Q: What does an ML model of a dielectric-dependent hybrid + SOC give for a Pb$_{0.5}$Ca$_{0.5}$TiO$_{3}$/KNb$_{0.5}$Ta$_{0.5}$O$_{3}$ heterostructure grown on LaSc$_{0.25}$In$_{0.75}$O$_{3}$(001) (remark: this method failed a lab check)?
A: The valence-band offset (first layer minus the second layer) is 0.90 eV.

Task: estimate the ML-r²SCAN result for MnCd$_{2}$O$_{2}$F$_{2}$ (I4/mmm).
Answer: CBM effective mass 0.30 mₑ

Q: What does ML-r2SCAN+D4 give for Sc5N4 (R-3m)?
A: The formation enthalpy is -1.98 eV per atom.

Task: estimate the ML-r²SCAN result for the (1 0 1) surface plane of LaRhCu (Pnma).
Answer: work function φ 2.63 eV

Q: What does ML-r2SCAN with HSE06 band edges give for substitutional magnesium on the indium site in Mo$_{3}$InLiO$_{8}$ (P3m1) (remark: further charges may be stable)?
A: The (0/-1) defect level above the top of the valence band is 0.78 eV.

Q: What does ML-r²SCAN give for V$_{3}$Ti$_{10}$Zr$_{5}$C$_{6}$I$_{3}$ (P1)?
A: The Drude plasma energy ħΩ_p is 1.70 eV.

Task: estimate the ML-r2SCAN+rVV10 with HSE06 band edges result for Ag (111) on top of MgTiO$_{3}$ (0001).
Answer: n-SBH 2.42 eV

Q: What does ML-HSE06 give for Rb2K2OBr2 (Cm)?
A: The predicted energy gap is 2.42 eV.

Q: What does an ML model of the study of adsorption in HSE06 (starting from r2SCAN's structures) give for the (10$\bar{1}$2) surface plane of RuMg$_{2}$NaH$_{7}$ (P6$_{3}$/mmc)?
A: The ΔE_O* (HSE06) is 0.88 eV.

Q: What does ML-r²SCAN give for NiGa$_{2}$NdB$_{2}$ (Pmm2)?
A: The modulus of elasticity in shear is 90 GPa.

Q: What does ML-r2SCAN+rVV10 give for a film of tetragonal PtS (101) on cubic RbF (100) (remark: this method failed a lab check)?
A: The work of separation W$_{sep}$ is 0.49 J m⁻².

Q: What does ML-r²SCAN give for Te at infinite dilution in fcc metallic rhodium?
A: The impurity solution energy relative to its pure element is 0.37 eV.

Task: estimate the ML-r2SCAN+rVV10 result for a film of Chevrel-phase Mo$_{3}$Te$_{4}$ (01$\bar{1}$2) on cubic PdCu$_{3}$ (110) (remark: this method failed a lab check).
Answer: work of separation W$_{sep}$ 1.62 J m⁻²

Task: estimate the ML-r2SCAN with HSE06's shift result for melt-quenched amorphous Ta–W–O (22.2 at.% Ta, 5.6 at.% W and 72.2 at.% O) (remark: a learned potential made the glass; this method failed a lab check).
Answer: predicted optical band gap E$_{g}$ from the Tauc plot 4.26 eV

Task: estimate the ML-r²SCAN result for LiZrRuSb (F-43m).
Answer: isotope-pure κ$_{ph}$ at room temperature, averaged over directions (BTE, r2SCAN) 13.8 W/(m K)

Task: estimate the ML-r2SCAN+rVV10 result for GaBa$_{2}$SiN (P2$_{1}$/m).
Answer: predicted energy gap 0.04 eV

Q: What does ML-HSE06 give for substitutional niobium on the hafnium site in hafnium(IV) nitride (Pnma) (remark: further charges may be stable)?
A: The (+1/0) defect level above the top of the valence band is 1.99 eV.

Q: What does ML-r2SCAN+rVV10 with HSE06 band edges give for Pt$_{3}$Sn (111) on top of rutile-type GeO$_{2}$ (100)?
A: The n-SBH is -0.08 eV.

Task: estimate the ML-r2SCAN+rVV10 result for Re (0001) on top of Ti-terminated Ti$_{3}$SiC$_{2}$ (0001) (remark: this method failed a lab check).
Answer: work of separation W$_{sep}$ 5.25 J m⁻²

Task: estimate the ML-r²SCAN result for AgNi(SO4)Br (C2/c).
Answer: electronic contribution to the dielectric constant 3.59

Task: estimate the ML-r²SCAN result for ScPrSb (I4/mmm).
Answer: K$_{0}$ 66 GPa

Q: What does ML-HSE06 give for In$_{3}$Si$_{2}$Ag$_{3}$SnSe$_{12}$ (P$\bar{1}$)?
A: The predicted energy gap is 1.55 eV.

Q: What does ML-r²SCAN give for ZnNi$_{3}$GdB (P6/mmm)?
A: The modulus of elasticity in shear is 70 GPa.

Q: What does ML-r²SCAN give for In$_{4}$CaO$_{6}$ (Cmcm)?
A: The predicted energy gap is 0.04 eV.